## rhombohedral Ag2Mn3Br8(0001) surface (space group R-3m, No. 166), from the bulk band edges
ML-HSE06 results
IP: 6.76 eV